Estimates, from a fitted model

ML-estimated optical dielectric constant:
La<sub>0.96</sub>Sm<sub>0.04</sub>RhO<sub>3</sub> is 7.6
Pb<sub>0.16</sub>In<sub>0.84</sub>Te is 13.6
H9O11RbSe2Zr is 2.75
Fe<sub>2</sub>S<sub>3</sub>O<sub>8</sub> is 3.07
NaCoH<sub>3</sub> is 6.7
K<sub>6</sub>CaSi<sub>3</sub>F<sub>20</sub> is 1.82
N<sub>6</sub>Zn<sub>2</sub> is 3.37
KCa2I5 is 3.23
Ca<sub>3</sub>ZnTa<sub>2</sub>O<sub>9</sub> is 4.08
TlGa<sub>0.06</sub>In<sub>0.94</sub>Se<sub>2</sub> is 8.4
Si0.75N0.25 (space group Fd-3m) is 9.3
Rh0.08Cr1.92O3 is 6.0
Ge<sub>2</sub>Sb<sub>2</sub>N<sub>4</sub>Se is 7.0
GaFe<sub>0.17</sub>Lu<sub>0.83</sub>Te<sub>3</sub> is 9.8
KCoCl<sub>3</sub> is 2.87
Li<sub>6</sub>Pb<sub>2</sub>O<sub>7</sub> is 4.04